Al8Fe3Ni4 (space group Pm-3m, #221)
functional: ML-DFT-HSE06
predicted band gap: 0.00 eV

HfO9Si3Sr (space group P-6c2, #188), vacancy-mediated Sr self-diffusion, ion charge: 2, path: the easiest
functional: ML-HSE06 on a learned potential's paths
migration barrier: 1.81 eV

B4Co4Er (space group P4_2/nmc, #137)
functional: ML-DFT-r2SCAN
plasma frequency: 2.18 eV

InS3Y (space group Cmc2_1, #36), Sn-on-In substitution
functional: ML-r²SCAN+rVV10 with HSE06 band edges
remark: further charges may be stable
transition level above valence band (+1/0): 1.94 eV